Machine-learning estimates, not calculations

1. trigonal zirconium diselenide (0001) on top of orthorhombic BaCu<sub>4</sub>S<sub>3</sub>(010): surrogate r²SCAN+rVV10 ideal work of separation 0.5 J/m²